These calculated values have been blurred a little, so none is exact

Within approximate HSE06, a Mn–F defect pair (Mn_Ga–F_i) in wurtzite gallium nitride (remark: Mn_Ga–F_i can rearrange into a lower defect) is found to have a transition level below conduction band (+1/0) of 2.89 eV.

Within approximate HSE06, a C–Si defect pair (C_N–Si_B) in cubic boron nitride is found to have a binding energy (positive if they attract) (C_N(-1) + Si_B(+1) → C_N–Si_B(0)) of 0.89 eV.